Machine-learning estimates, not calculations

Crystal; Theory; Remark; Work of separation [J/m²]
orthorhombic Cu3Ge(100)/orthorhombic NiSi(001) junction; surrogate r2SCAN+rVV10; -; 2.5
cubic HfN(100)/trigonal HfSe2(0001) junction; surrogate r2SCAN+rVV10; this method failed a lab check: work of separation; 1.5
hexagonal Cd(0001)/cubic ZrO2(110) junction; surrogate r2SCAN+rVV10; this method failed a lab check: work of separation; 0.7
monoclinic Nb6C5(11-1)/CsCl-type SmRh(100) junction; surrogate r2SCAN+rVV10; -; 3.9
La(001) on TiB(101) (FeB structure); surrogate r2SCAN+rVV10; this method has passed no lab check, and failed one on pairs that react; 2.8
hexagonal PbI2(0001)/rhombohedral La2GeI2(0001) junction; surrogate r2SCAN+rVV10; -; 0.2
rhombohedral Y2C(0001)/hexagonal AlB2(0001) junction; surrogate r2SCAN+rVV10; -; 4
AgMg(110)/N-ended tungsten carbide-type TaN(0001); surrogate r2SCAN+rVV10; this method has passed no lab check, and failed one on pairs that react; 3.3